# Machine-learning estimates for real and hypothetical materials (not simulated directly)

When Ba9Hg2Te9 (P4/mmm) is calculated with ML-r²SCAN+rVV10, the electron mass m* in the basal (ab) plane is 0.6 m₀.
When rhombohedral K3Sr2Be4As5 (R-3) is calculated with ML-r²SCAN+rVV10, the electron mass m* in the basal (ab) plane is 0.8 m₀.
We ran ML-DFT (r2SCAN) on Ag4Sc3ThS8 (R-3m) and found that its electron mass m* in the basal (ab) plane is 0.9 m₀.
We ran ML-r²SCAN+U on tetragonal K2NiNbO6 (I4/mmm) and found that its electron mass m* in the basal (ab) plane is 1.3 m₀.
When trigonal Na3W(PO4)2 (P-3m1) is calculated with ML-r²SCAN+U, the electron mass m* in the basal (ab) plane is 1.4 m₀.
We ran ML-r²SCAN+rVV10 on CsLiHg2Cl6 (R-3) and found that its electron mass m* in the basal (ab) plane is 0.6 m₀.
When tetragonal SnTe2 (I-42d) is calculated with ML-r²SCAN+rVV10, the electron mass m* in the basal (ab) plane is 0.5 m₀.
When rhombohedral NaSmSe2 (R-3m) is calculated with ML-r²SCAN+rVV10, the electron mass m* in the basal (ab) plane is 0.4 m₀.